Wherever a method is named below, the value is a machine-learned estimate of what it would give, not a calculation or measurement. Some random noise has been added.

[ML-estimated DFT (r2SCAN)] The relaxed separation energy per unit area for X1 oxyorthosilicate-type lanthanum oxyorthosilicate (-101) covered first with O at a dose of 3.5e14 cm^-2 and then with tungsten(110) (remark: not checked against measurements) is 0.7 J/m^2.
The interfacial work of separation obtained with ML-estimated DFT (r2SCAN) for copper(111) deposited over S at a dose of 5.3e14 cm^-2 on B-ended aluminium diboride-type niobium diboride (0001) (remark: not checked against measurements) is 0.5 J/m^2.
System: bismuth(0001) in contact with zirconia(-111) (baddeleyite type) across an interface containing 3.0 atoms/nm² of C (remark: this method failed a lab check: a work of adhesion's change between two substrates); functional: ML-estimated r2SCAN+rVV10; relaxed adhesion energy (work per area to split the interface, minimized over which surface keeps the impurity): about 0.3 J/m^2.
For a nearest-neighbor O_Si–Al_Si pair in Si, the complex binding energy (neutral pair from neutral constituents, positive means attraction) expected from ML-estimated hybrid DFT (HSE06) is 1.5 eV.
According to ML-estimated r2SCAN+rVV10, the work of adhesion (energy per area to part the interface into relaxed surfaces, leaving the impurity where the energy is lower) for palladium(111) on hafnium oxide (111) (baddeleyite type) with S at 0.20 monolayer coverage trapped beneath the film (remark: this method failed a lab check: a work of adhesion's change between two substrates) equals about 0.65 J/m^2.
The binding energy (positive if they attract) (between neutral defects) for a vacancy of O next to B on Ti's site in rutile TiO2 (P42/mnm), according to ML-estimated hybrid DFT (HSE06), is about 2.7 eV.
Note on the complex formed when Au at an interstitial site joins a vacancy whose nearest neighbours include three Se in diamond-cubic Ge (Fd-3m): interstitial binding energy (relative to the existing neutral cluster and a distant neutral interstitial, positive if bound) with ML-estimated hybrid DFT (HSE06) is 2.3 eV.
The ML-estimated hybrid DFT (HSE06) prediction for the binding energy of the complex (isolated defects minus complex) for neutral defects of the vacancy–F complex (VB–FN) in h-boron nitride is about 8.7 eV.
Result for a single P atom replacing Si at the interface that silicon(100) forms with lithium (remark: an idealized interface), ML-estimated DFT (r2SCAN) level, interfacial segregation energy: -1.21 eV.
Next is the Mg_Si substitutional defect where lutetium monosilicide (CrB type) meets SiGe(100) (remark: an idealized interface), where ML-estimated DFT (r2SCAN) puts the bulk-to-interface segregation energy at -1.3 eV.
At the ML-estimated DFT (r2SCAN) level, the work of separation for V-ended cubic perovskite-type SrVO3(001) covered first with S at a coverage of 2/3 ML and then with molybdenum(110) (remark: not checked against measurements) is 0.43 J/m^2.
As for the complex formed when interstitial Mo joins a vacancy decorated with two N on adjacent substitutional sites in diamond cubic Si (Fd-3m), the neutral-interstitial binding energy with ML-estimated hybrid DFT (HSE06) comes out at about 1.92 eV.
The short answer is that the ML-estimated hybrid DFT (HSE06) binding energy (positive if they attract) (between neutral defects) for a defect pair of a Si substitutional on O and a Fe substitutional on Al (Si_O–Fe_Al) in alpha-Al2O3 (No. 167) is 2.78 eV.
For the silver(111)/rock salt-type zirconium nitride (001) junction incorporating C at 6.7 atoms per nm² (remark: not checked against measurements), ML-estimated DFT (r2SCAN) gives the relaxed adhesion energy (work per area to split the interface, minimized over which surface keeps the impurity) as 1.1 J/m^2.
Estimated segregation energy per dopant atom for one Te atom in place of a host Si atom at the junction of Pd2Ge (Fe2P type) and silicon(111) (remark: an idealized interface) (ML-estimated DFT (r2SCAN)): -1.30 eV.
Q: What is the ML-estimated hybrid DFT (HSE06) binding energy of the complex for neutral pair from neutral constituents (positive = bound) for a Pt–B defect pair (Pt_Zr–B_i) in zircon (ZrSiO4)? A: 7.6 eV.
With exchange and correlation described by ML-estimated hybrid DFT (HSE06), the binding energy (positive if they attract) (between neutral defects) for $\mathrm{Au_{Ge}}$-$\mathrm{Mn_{Si}}$ in zinc blende Si$_{0.5}$Ge$_{0.5}$ (ordered alloy phase) is 0.6 eV.
For the relaxed work of separation for the bismuth(0001)/MgB-ended aluminium diboride-type magnesium diboride (10-14) junction incorporating B at 1/2 monolayer coverage (remark: this method has passed no lab check, and failed one on pairs that react), the ML-estimated r2SCAN+rVV10 value is 1.2 J/m^2.
